Machine-learning estimates, not calculations

β-silicon nitride, complex formed by a substitutional Mn impurity at the Si site and a substitutional Ga impurity at the Si site by ML-estimated HSE06 (remark: shallow levels aren't counted) -> transition level ε(0/-1) measured from the VBM 1.87 eV
m-hafnia, complex formed by a Co interstitial and an O monovacancy by ML-predicted HSE06 (remark: shallow levels aren't counted) -> transition level ε(+3/+2) measured down from the CBM 2.44 eV
zinc-blende Si0.5Ge0.5, complex formed by a substitutional Pt impurity at the Si site and a substitutional Bi impurity at the Ge site, atomically ordered alloy by surrogate HSE06 -> E_bind ((Bi_Ge–Pt_Si)^{+1} from Bi_Ge^{+1} + Pt_Si^{0}, > 0 is attractive) 0.26 eV
alpha-quartz SiO2 [P3221], Mg on Si's site next to Zn on Si's site by surrogate HSE06 (remark: shallow levels aren't counted) -> transition level ε(-3/-4) measured from the VBM 4.87 eV
GaN [P63mc], S migration by the interstitial mechanism, wurtzite, charge -2 by ML-HSE06 -> migration barrier 1.29 eV
sapphire (aluminum oxide), complex formed by a substitutional Sn impurity at the Al site and a substitutional Sn impurity at the Al site by surrogate HSE06 (remark: shallow levels aren't counted) -> transition level ε(0/-2) measured down from the CBM 1.87 eV
cubic diamond (carbon), complex formed by a Co interstitial and Cu at a substitutional site by ML-HSE06 (remark: shallow levels aren't counted) -> transition level ε(+1/0) measured down from the CBM 4.44 eV
zinc-blende InP [F-43m], Ge on In's site next to Na on In's site by ML-estimated HSE06 -> E_bind (neutral defects, > 0 is attractive) 1.7 eV
4H-silicon carbide, complex formed by a substitutional Ru impurity at the C site and a substitutional Cl impurity at the C site by estimated HSE06 -> E_bind ((Cl_C–Ru_C)^{+2} from Cl_C^{+2} + Ru_C^{0}, > 0 is attractive) 0.91 eV
baddeleyite (zirconium dioxide), complex formed by a substitutional W impurity at the Zr site and a substitutional C impurity at the O site by ML-HSE06 -> E_bind (neutral defects, > 0 is attractive) 3.4 eV
wurtzite AlN [P63mc], Mg on Al's site next to Sn on Al's site by ML-predicted HSE06 (remark: shallow levels aren't counted) -> transition level ε(+1/0) measured down from the CBM 5.37 eV
zinc-blende gallium(III) arsenide, complex formed by a Ga antisite on the As site and a substitutional Ca impurity at the Ga site by estimated HSE06 (remark: shallow levels aren't counted) -> transition level ε(-1/-2) measured from the VBM 1.08 eV
zinc-blende ZnTe [F-43m, no. 216], interstitial H diffusion, 1+ charge state by surrogate HSE06 -> migration barrier 0.52 eV
h-BN [P63/mmc], vacancy of B next to interstitial F by ML-estimated HSE06 -> E_bind ((V_B–F_i)^{-2} from V_B^{-1} + F_i^{-1}, > 0 is attractive) 1.22 eV
Si2N2O [Cmc21], Mg on Si's site next to Mg on Si's site by estimated HSE06 -> E_bind ((Mg_Si–Mg_Si)^{+1} from Mg_Si^{0} + Mg_Si^{+1}, > 0 is attractive) 1.92 eV
diamond-cubic germanium [Fd-3m, no. 227], complex formed by an O interstitial and a Ni interstitial by surrogate HSE06 -> E_bind (neutral defects, > 0 is attractive) 0.37 eV